# Learned estimates of DFT results for real and hypothetical materials (not first-principles results)

MnNi3 on BeTe(001)
functional: ML-r2SCAN with HSE06 band edges
remark: this method failed a lab check
Schottky barrier to the conduction band: 2.1 eV

Hf2Cu/H-terminated diamond(001) interface
functional: ML-r2SCAN with HSE06 band edges
remark: this method failed a lab check
Schottky barrier to the conduction band: 4.7 eV

La/ZnO(000-1) interface
functional: ML-r2SCAN with HSE06 band edges
remark: this method failed a lab check
Schottky barrier to the conduction band: -0.2 eV

ZrSi/AlN(000-1) interface
functional: ML-r2SCAN with HSE06 band edges
remark: this method failed a lab check
Schottky barrier to the conduction band: 2.2 eV

Hf2Ga3 on InAs(110)
functional: ML-r2SCAN with HSE06 band edges
remark: this method failed a lab check
Schottky barrier to the conduction band: -0.5 eV

TaCr2/InAs(001) interface
functional: ML-r2SCAN with HSE06 band edges
remark: this method failed a lab check
Schottky barrier to the conduction band: -0.3 eV

YIr2 on ZnO(000-1)
functional: ML-r2SCAN with HSE06 band edges
remark: this method failed a lab check
Schottky barrier to the conduction band: 0.0 eV

Nb3In on H-terminated diamond(110)
functional: ML-r2SCAN with HSE06 band edges
remark: this method failed a lab check
Schottky barrier to the conduction band: 4.9 eV

RuZn3/BP(001) interface
functional: ML-r2SCAN with HSE06 band edges
remark: this method failed a lab check
Schottky barrier to the conduction band: 1.2 eV

Hf5Ge3/InAlP2(001) interface
functional: ML-r2SCAN with HSE06 band edges
remark: this method failed a lab check
Schottky barrier to the conduction band: 1.1 eV

GdSi2/GaN(0001) interface
functional: ML-r2SCAN with HSE06 band edges
remark: this method failed a lab check; 4f levels left out
Schottky barrier to the conduction band: 0.5 eV

VCo2Ga/c-BN(001) interface
functional: ML-r2SCAN with HSE06 band edges
remark: this method failed a lab check
Schottky barrier to the conduction band: 3.1 eV